Values estimated by a neural network for possibly hypothetical materials (not simulated directly).

Formula & Functional & Remark & Result \\
\hline
La0.5Bi0.5InO3/SrZr0.5Ge0.5O3 on KTaO3(001) & an ML model of a dielectric-dependent hybrid + SOC & this method failed a lab check & hole barrier from La$_{0.5}$Bi$_{0.5}$InO$_3$ into SrZr$_{0.5}$Ge$_{0.5}$O$_3$ 1.14 eV \\
NaTa$_{0.5}$Sb$_{0.5}$O$_3$/Sr$_{0.5}$Pb$_{0.5}$Sn$_{0.5}$Ti$_{0.5}$O$_3$ on K$_{0.5}$Ag$_{0.5}$NbO$_3$(001) & an ML model of a dielectric-dependent hybrid + SOC & this method failed a lab check & hole barrier from NaTa$_{0.5}$Sb$_{0.5}$O$_3$ into Sr$_{0.5}$Pb$_{0.5}$Sn$_{0.5}$Ti$_{0.5}$O$_3$ -1.28 eV \\
strontium titanate/bismuth indate on KNbO$_3$(001) & an ML model of a dielectric-dependent hybrid + SOC & this method failed a lab check & hole barrier from SrTiO$_3$ into BiInO$_3$ -0.53 eV \\
Sr$_{0.5}$Ca$_{0.5}$TiO$_3$/Ba$_{0.5}$Pb$_{0.5}$Sn$_{0.25}$Ti$_{0.75}$O$_3$ on BaHf$_{0.25}$Ti$_{0.75}$O$_3$(001) & an ML model of a dielectric-dependent hybrid + SOC & this method failed a lab check & hole barrier from Sr$_{0.5}$Ca$_{0.5}$TiO$_3$ into Ba$_{0.5}$Pb$_{0.5}$Sn$_{0.25}$Ti$_{0.75}$O$_3$ -0.34 eV \\
β-Al$_{1.5}$In$_{0.25}$Ga$_{0.25}$O$_3$/β-YIn$_{0.5}$Ga$_{0.5}$O$_3$ on β-Al$_{0.5}$In$_{0.5}$GaO$_3$(001) & an ML model of a dielectric-dependent hybrid + SOC & this method failed a lab check & hole barrier from β-Al$_{1.5}$In$_{0.25}$Ga$_{0.25}$O$_3$ into β-YIn$_{0.5}$Ga$_{0.5}$O$_3$ -0.30 eV \\
potassium metaantimonate/Ba$_{0.5}$Sr$_{0.5}$Sn$_{0.5}$Ti$_{0.5}$O$_3$ on BiScO$_3$(001) & an ML model of a dielectric-dependent hybrid + SOC & this method failed a lab check & hole barrier from KSbO$_3$ into Ba$_{0.5}$Sr$_{0.5}$Sn$_{0.5}$Ti$_{0.5}$O$_3$ -0.12 eV \\
β-Al$_{0.25}$In$_{0.25}$Ga$_{1.5}$O$_3$/β-Al$_{0.5}$In$_{0.5}$GaO$_3$ on β-AlGaO$_3$($\bar{2}$01) & an ML model of a dielectric-dependent hybrid + SOC & this method failed a lab check & hole barrier from β-Al$_{0.25}$In$_{0.25}$Ga$_{1.5}$O$_3$ into β-Al$_{0.5}$In$_{0.5}$GaO$_3$ -0.30 eV \\
β-Al0.75Ga1.25O3/β-Al1.5Ga0.5O3 on β-Al0.25Ga1.75O3(010) & an ML model of a dielectric-dependent hybrid + SOC & this method failed a lab check & hole barrier from β-Al$_{0.75}$Ga$_{1.25}$O$_3$ into β-Al$_{1.5}$Ga$_{0.5}$O$_3$ 0.15 eV \\
Ba$_{0.5}$Pb$_{0.5}$Zr$_{0.5}$Ti$_{0.5}$O$_3$/lanthanum scandate on PbZr$_{0.25}$Ti$_{0.75}$O$_3$(001) & an ML model of a dielectric-dependent hybrid + SOC & this method failed a lab check & hole barrier from Ba$_{0.5}$Pb$_{0.5}$Zr$_{0.5}$Ti$_{0.5}$O$_3$ into LaScO$_3$ 0.59 eV \\
CaZrO3/Sr0.5Pb0.5TiO3 on K0.5Na0.5NbO3(001) & an ML model of a dielectric-dependent hybrid + SOC & this method failed a lab check & hole barrier from CaZrO$_3$ into Sr$_{0.5}$Pb$_{0.5}$TiO$_3$ -1.51 eV \\
K$_{0.5}$Ag$_{0.5}$NbO$_3$/barium titanate on PbZr$_{0.25}$Ti$_{0.75}$O$_3$(001) & an ML model of a dielectric-dependent hybrid + SOC & this method failed a lab check & hole barrier from K$_{0.5}$Ag$_{0.5}$NbO$_3$ into BaTiO$_3$ 0.09 eV \\
β-Al$_{1.25}$Ga$_{0.75}$O$_3$/β-Al$_{0.25}$In$_{0.25}$Ga$_{1.5}$O$_3$ on β-AlGaO$_3$(010) & an ML model of a dielectric-dependent hybrid + SOC & this method failed a lab check & hole barrier from β-Al$_{1.25}$Ga$_{0.75}$O$_3$ into β-Al$_{0.25}$In$_{0.25}$Ga$_{1.5}$O$_3$ -0.13 eV \\